# Properties predicted by machine learning for known or invented materials

tetragonal ZnAl4As4Se [I-4, No. 82] by ML-r²SCAN+rVV10 -> shear modulus of elasticity 40.1 GPa
orthorhombic Sc2Sm2Si3 [Cmcm, No. 63] by ML-r²SCAN -> shear modulus of elasticity 56 GPa
tetragonal La2Pd2Pb [P4/mbm, No. 127] by ML-r²SCAN -> shear modulus of elasticity 26.0 GPa
monoclinic GaH2SN5 [P2_1/c, No. 14] by ML-r²SCAN+rVV10 -> shear modulus of elasticity 19.8 GPa
orthorhombic C14H10CdN6Zn [Cccm, No. 66] by ML-r²SCAN+rVV10 -> shear modulus of elasticity 6.2 GPa
Au7BiGa4O12 [Pmn21] by ML-r²SCAN+rVV10 -> shear modulus of elasticity 39.3 GPa
monoclinic TiSCl3OF3 [Pc, No. 7] by ML-r²SCAN+U+rVV10 -> shear modulus of elasticity 7.1 GPa
tetragonal BGa2 [I4/mmm, No. 139] by ML-r²SCAN -> shear modulus of elasticity 44.1 GPa